These notes report only estimates from a machine-learned model of what the named methods would give, not calculations or measurements. Some random noise has been added.

As for the defect in Si-I made by adding one Fe atom in an interstitial position to a vacancy whose nearest neighbours include one Se, the trapping energy (energy released when the neutral cluster binds one more neutral interstitial) with estimated HSE06 comes out at 3.4 eV.
Applied to the (Be_{Si} + O_{i}) complex in Si (silicon), estimated HSE06 gives the binding energy for neutral defects (positive means attraction) as 1.2 eV.
[estimated HSE06] The total complex binding energy (summed formation energies of the neutral constituents minus that of the neutral cluster) for the InAl3V complex in diamond cubic Si (Fd-3m) is about 5.5 eV.
The short answer is that the estimated HSE06 binding energy (positive if they attract) (between neutral defects) for a Cr–Mn defect pair (Cr_{Si}–Mn_{i}) in diamond cubic Si (Fd-3m, No. 227) is 2.4 eV.
Result for a cluster of four Ga substituted next to a vacancy in diamond-cubic germanium after capturing Zn at an interstitial site (remark: all defects neutral), estimated HSE06 level, stepwise interstitial binding energy: 3.30 eV.
The interstitial binding energy (relative to the existing neutral cluster and a distant neutral interstitial, positive if bound) that estimated HSE06 assigns to a cluster of three Sb substituted next to a vacancy in diamond-cubic Ge (Fd-3m) with a single Au interstitial attached is 3.2 eV.
For the Ru–Bi complex (Ru_i–Bi_Ge) in zinc-blende Si0.5Ge0.5 (ordered mixed crystal), we find the estimated HSE06 binding energy (neutral pair from neutral constituents, > 0 is attractive) to be 0.3 eV.
The estimated HSE06 data give the total neutral-cluster binding energy for a single GaAl2V defect in diamond cubic Si (Fd-3m) as 3.8 eV.
Within estimated HSE06, the binding energy of the added interstitial for the complex formed when an extra Zn atom between lattice sites joins a vacancy with three Zn on neighbouring lattice sites in silicon-I (remark: all defects neutral) comes to 3.1 eV.
